# Machine-learning estimates for real and hypothetical materials (not first-principles results)

ML-r²SCAN+rVV10 run on Ru(101̄0) contact to 1L Bi₂Se₃ finished: Wad (unrelaxed) = 4.36 J/m^2
ML-r²SCAN+rVV10 run on monolayer ZrS3 on TiSe2 finished: Wad (unrelaxed) = 0.28 J/m^2
ML-r²SCAN+rVV10 run on HfN(100) contact to 1L PtS₂ finished: Wad (unrelaxed) = 2.63 J/m^2
ML-r²SCAN+rVV10 run on TiTe₂ contact to 1L Sb₂Te₃ finished: Wad (unrelaxed) = 0.26 J/m^2
ML-r²SCAN+rVV10 run on In(101) contact to 1L SnS finished: Wad (unrelaxed) = 0.50 J/m^2
ML-r²SCAN+rVV10 run on NbS₂ contact to 1L SnS finished: Wad (unrelaxed) = 0.49 J/m^2
ML-r²SCAN+rVV10 run on Re(101̄0) contact to 1L SnS finished: Wad (unrelaxed) = 3.11 J/m^2
ML-r²SCAN+rVV10 run on TaC(100) contact to 1L BiOCl finished: Wad (unrelaxed) = 0.48 J/m^2
ML-r²SCAN+rVV10 run on Tl(101̄0) contact to 1L ZrS₃ finished: Wad (unrelaxed) = 0.43 J/m^2
ML-r²SCAN+rVV10 run on IrTe₂ contact to 1L ZrNCl finished: Wad (unrelaxed) = 0.22 J/m^2
ML-r²SCAN+rVV10 run on Al(111) contact to 1L α-In₂Se₃ (tetrahedral In down) finished: Wad (unrelaxed) = 0.32 J/m^2
ML-r²SCAN+rVV10 run on Bi(0001) contact to 1L GeS finished: Wad (unrelaxed) = 0.36 J/m^2
ML-r²SCAN+rVV10 run on Ta₂Se contact to 1L InSe finished: Wad (unrelaxed) = 0.30 J/m^2
ML-r²SCAN+rVV10 run on Au(100) contact to 1L MoTe₂ finished: Wad (unrelaxed) = 0.86 J/m^2
ML-r²SCAN+rVV10 run on monolayer GaTe on NiSi2(110) finished: Wad (unrelaxed) = 0.34 J/m^2
ML-r²SCAN+rVV10 run on Pt(111) contact to 1L SnSe finished: Wad (unrelaxed) = 1.91 J/m^2
ML-r²SCAN+rVV10 run on Tl(0001) contact to 1L BiOCl finished: Wad (unrelaxed) = 0.33 J/m^2
ML-r²SCAN+rVV10 run on NiSi₂(111) contact to 1L PdSe₂ finished: Wad (unrelaxed) = 1.84 J/m^2
ML-r²SCAN+rVV10 run on graphite contact to 1L SnO finished: Wad (unrelaxed) = 0.22 J/m^2
ML-r²SCAN+rVV10 run on monolayer TiS3 on Au(100) finished: Wad (unrelaxed) = 0.71 J/m^2
ML-r²SCAN+rVV10 run on MoSi₂(110) contact to 1L GaTe finished: Wad (unrelaxed) = 0.81 J/m^2
ML-r²SCAN+rVV10 run on monolayer PtS2 on 1T-TaSe2 finished: Wad (unrelaxed) = 0.29 J/m^2
ML-r²SCAN+rVV10 run on Pd(111) contact to 1L PbI₂ finished: Wad (unrelaxed) = 1.11 J/m^2
ML-r²SCAN+rVV10 run on WSi₂(110) contact to 1L MoS₂ finished: Wad (unrelaxed) = 0.95 J/m^2
ML-r²SCAN+rVV10 run on VSe₂ contact to 1L MoS₂ finished: Wad (unrelaxed) = 0.31 J/m^2
ML-r²SCAN+rVV10 run on NiTe₂ contact to 1L WSSe (S side down) finished: Wad (unrelaxed) = 0.29 J/m^2
ML-r²SCAN+rVV10 run on Bi(011̄2) contact to 1L WS₂ finished: Wad (unrelaxed) = 0.34 J/m^2
ML-r²SCAN+rVV10 run on VSe₂ contact to 1L SnO finished: Wad (unrelaxed) = 0.24 J/m^2
ML-r²SCAN+rVV10 run on ZrN(100) contact to 1L SnSe finished: Wad (unrelaxed) = 1.34 J/m^2
ML-r²SCAN+rVV10 run on Ni(111) contact to 1L ZrS₃ finished: Wad (unrelaxed) = 2.45 J/m^2
ML-r²SCAN+rVV10 run on NiSi₂(111) contact to 1L WS₂ finished: Wad (unrelaxed) = 0.35 J/m^2
ML-r²SCAN+rVV10 run on monolayer BiOI on Ga(010) finished: Wad (unrelaxed) = 0.26 J/m^2